Estimates for ideal, clean interfaces

Q: What does ML-r2SCAN+rVV10 give for TiSi$_2$ (021) (Cmcm) covered by Rh (110) (Fm$\bar{3}$m)?
A: The work of separation is 5.37 J/m².

Q: What does ML-r2SCAN+rVV10 give for an Al (001) coating on NbO (110) (remark: this method has passed no lab check, and failed one on pairs that react)?
A: The work of separation is 2.81 J/m².

Q: What does ML-r2SCAN+rVV10 give for TmOI (001) (P4/nmm) covered by K$_2$Se (111) (Fm$\bar{3}$m)?
A: The work of separation is 0.2 J/m².

Task: estimate the ML-r2SCAN+rVV10 result for TaN (10$\bar{1}$1) (P$\bar{6}$2m) covered by Cr$_5$B$_3$ (101) (I4/mcm).
Answer: work of separation 5.54 J/m²

Q: What does ML-r2SCAN+rVV10 give for I4/mmm Ca4P2O(001) on F-43m CdTe(110)?
A: The work of separation is 0.72 J/m².

Task: estimate the ML-r2SCAN+rVV10 result for MgTiO$_3$ (0001) (R$\bar{3}$) covered by La (100) (Fm$\bar{3}$m) (remark: this method failed a lab check: work of separation).
Answer: work of separation 1.81 J/m²

Task: estimate the ML-r2SCAN+rVV10 result for Re (10$\bar{1}$0) (P6$_3$/mmc) covered by NiAl (110) (Pm$\bar{3}$m).
Answer: work of separation 4.15 J/m²

Task: estimate the ML-r2SCAN+rVV10 result for PbSe (100) (Fm$\bar{3}$m) covered by CuAl$_2$ (211) (I4/mcm) (remark: this method failed a lab check: work of separation).
Answer: work of separation 0.94 J/m²

Q: What does ML-r2SCAN+rVV10 give for Pm-3m NdZn(110) on I4/mmm KAgO(110) (remark: this method failed a lab check: work of separation)?
A: The work of separation is 1.49 J/m².

Task: estimate the ML-r2SCAN+rVV10 result for MgCu$_2$ (111) (Fd$\bar{3}$m) covered by TiTc (111) (Pm$\bar{3}$m).
Answer: work of separation 3.48 J/m²

Task: estimate the ML-r2SCAN+rVV10 result for BaPdS$_2$ (010) (Cmcm) covered by Ni$_2$In$_3$ (01$\bar{1}$1) (P$\bar{3}$m1) (remark: this method failed a lab check: work of separation).
Answer: work of separation 0.92 J/m²

Q: What does ML-r2SCAN+rVV10 give for ScPd$_3$ (100) (Pm$\bar{3}$m) covered by Pt$_2$Te$_3$ (0001) (R$\bar{3}$m)?
A: The work of separation is 1.8 J/m².

Task: estimate the ML-r2SCAN+rVV10 result for Pnnm Bi2O2S(021) on R3m InSe(0001).
Answer: work of separation 0.26 J/m²

Q: What does ML-r2SCAN+rVV10 give for V (110) (Im$\bar{3}$m) covered by YB$_{12}$ (100) (Fm$\bar{3}$m)?
A: The work of separation is 5.05 J/m².

Task: estimate the ML-r2SCAN+rVV10 result for CrB$_4$ (101) (Pnnm) covered by Cu$_3$Ge (001) (Pmmn).
Answer: work of separation 2.49 J/m²

Q: What does ML-r2SCAN+rVV10 give for SrPd$_5$ (11$\bar{2}$1) (P6/mmm) covered by SrSn (010) (Cmcm)?
A: The work of separation is 2.18 J/m².

Q: What does ML-r2SCAN+rVV10 give for Ti$_3$SiC$_2$ (0001) (P6$_3$/mmc) covered by Co (110) (Fm$\bar{3}$m)?
A: The work of separation is 5.32 J/m².

Task: estimate the ML-r2SCAN+rVV10 result for Ba$_2$ZnSb$_2$ (010) (Ibam) covered by HfSi (001) (Pnma) (remark: this method failed a lab check: work of separation).
Answer: work of separation 0.92 J/m²

Task: estimate the ML-r2SCAN+rVV10 result for ZnSb$_2$O$_6$ (100) (P4$_2$/mnm) covered by Mo (110) (Im$\bar{3}$m) (remark: this method failed a lab check: work of separation).
Answer: work of separation 3.97 J/m²

Q: What does ML-r2SCAN+rVV10 give for Fm-3m ScS(100) on Pm-3n Nb3Ge(100)?
A: The work of separation is 2.03 J/m².

Q: What does ML-r2SCAN+rVV10 give for a Mg (0001) coating on Pd-terminated PdCoO$_2$ (0001) (remark: this method has passed no lab check, and failed one on pairs that react)?
A: The work of separation is 3.84 J/m².

Q: What does ML-r2SCAN+rVV10 give for Ti (0001) (P6$_3$/mmc) covered by LaPd$_3$ (100) (Pm$\bar{3}$m)?
A: The work of separation is 4.6 J/m².

Q: What does ML-r2SCAN+rVV10 give for BaZnO$_2$ (10$\bar{1}$2) (P3$_1$21) covered by Na (100) (Im$\bar{3}$m) (remark: this method failed a lab check: work of separation)?
A: The work of separation is 0.95 J/m².

Q: What does ML-r2SCAN+rVV10 give for CuAl (10$\bar{1}$) (C2/m) covered by ZrSi (111) (Cmcm)?
A: The work of separation is 2.47 J/m².